# Output of a DFT surrogate for materials that may not exist (not simulated directly)

When KF(100) on a KTbS₂(0001) substrate is calculated with ML-r2SCAN+rVV10 with HSE06 band edges (remark: 4f levels left out), the valence offset (film less substrate) is -3.9 eV.

We ran ML-r2SCAN+rVV10 with HSE06 band edges on CsCl(110) on a SrTe(100) substrate and found that its valence offset (film less substrate) is -3.2 eV.